Surrogate-model predictions

| formula | functional | remark | work of separation [J/m²] |
|---|---|---|---|
| F-43m GaN(100) on P212121 BeO2H2(001) | surrogate r2SCAN+rVV10 | - | 4.2 |
| tetragonal BaTiO3(100) deposited on hexagonal PbI2(0001) | surrogate r2SCAN+rVV10 | - | 0.4 |
| I4/mmm NbGa3(001) on Pnma SrZrO3(010) | surrogate r2SCAN+rVV10 | this method failed a lab check: work of separation | 1.3 |
| MgCu2-type YNi2(111) deposited on rhombohedral IrF3(0001) | surrogate r2SCAN+rVV10 | this method failed a lab check: work of separation | 5.9 |
| orthorhombic CaTi2O4(001) deposited on tetragonal Ca2ZnN2(001) | surrogate r2SCAN+rVV10 | this method failed a lab check: work of separation | 1.3 |
| hexagonal WC(10-10) deposited on D03 Fe3Si(100) | surrogate r2SCAN+rVV10 | - | 6.5 |
| orthorhombic Ti6Ge5(010) deposited on tetragonal WO3(001) | surrogate r2SCAN+rVV10 | this method failed a lab check: work of separation | 1.7 |
| Im-3m Mo(110) on F-43m ZnS(111)A | surrogate r2SCAN+rVV10 | this method failed a lab check: work of separation | 2 |
| orthorhombic YSi(010) deposited on tetragonal Pt2Si(101) | surrogate r2SCAN+rVV10 | - | 2.7 |
| α-Co2Si(001) deposited on CsCl-type VTc(111) | surrogate r2SCAN+rVV10 | - | 5.2 |
| B2 TmTl(100) deposited on orthorhombic CaAg(111) | surrogate r2SCAN+rVV10 | - | 1.8 |
| hexagonal Ti(0001) deposited on cubic CaSe(100) | surrogate r2SCAN+rVV10 | this method failed a lab check: work of separation | 1.3 |
| tetragonal YB4(100) deposited on orthorhombic Pt2Ge3(100) | surrogate r2SCAN+rVV10 | - | 2.7 |
| body-centered cubic Na(100) deposited on face-centered cubic Pt(111) | surrogate r2SCAN+rVV10 | - | 2.1 |
| cubic YZn(111) deposited on rhombohedral Bi3Se4(0001) | surrogate r2SCAN+rVV10 | - | 3.3 |
| C2/m Ga4GeO8(20-1) on Fm-3m CaSe(100) | surrogate r2SCAN+rVV10 | - | 0.5 |
| orthorhombic Pt3Ge2(100) deposited on M-GdNbO4(010) | surrogate r2SCAN+rVV10 | this method failed a lab check: work of separation | 0.9 |
| Pnma HfSi(210) on P-6m2 WC(11-20) | surrogate r2SCAN+rVV10 | - | 3.9 |
| orthorhombic Ag3Sn(001) deposited on rhombohedral Ni3C(11-23) | surrogate r2SCAN+rVV10 | - | 2.6 |
| hexagonal ZrB2(0001) deposited on hexagonal YCu5(0001) | surrogate r2SCAN+rVV10 | - | 4.3 |
| L12 NbRh3(100) deposited on cubic SnF3(100) | surrogate r2SCAN+rVV10 | this method failed a lab check: work of separation | 1.3 |
| cubic GaN(111)A deposited on trigonal ZrS2(0001) | surrogate r2SCAN+rVV10 | - | 1.3 |
| cubic SrTl(100) deposited on cubic TbHg(100) | surrogate r2SCAN+rVV10 | - | 2.2 |
| rhombohedral RbErO2(0001) deposited on rhombohedral NaErS2(0001) | surrogate r2SCAN+rVV10 | - | 1 |
| Pd(111)/WO3(−101) interface | surrogate r2SCAN+rVV10 | this method failed a lab check: a work of adhesion's change between two substrates | 0.6 |
| Fm-3m Pd(100) on Fd-3m LuIr2(111) | surrogate r2SCAN+rVV10 | - | 4.4 |
| hexagonal MnAs(10-10) deposited on cubic Si(100) | surrogate r2SCAN+rVV10 | this method failed a lab check: work of separation | 1.9 |
| tetragonal Hf2Si(211) deposited on hexagonal Ta2GaC(0001) | surrogate r2SCAN+rVV10 | - | 4.7 |
| cubic Ca(100) deposited on orthorhombic BaCO3(101) | surrogate r2SCAN+rVV10 | this method failed a lab check: work of separation | 0.7 |
| trigonal SiO2(01-11) deposited on trigonal La2O3(0001) | surrogate r2SCAN+rVV10 | - | 2.7 |
| Cr(110)/Co-ended CoSi(111) interface | surrogate r2SCAN+rVV10 | this method has passed no lab check, and failed one on pairs that react | 3.8 |
| cubic Laves phase LuIr2(111) deposited on cubic Laves phase NdMg2(111) | surrogate r2SCAN+rVV10 | - | 3.7 |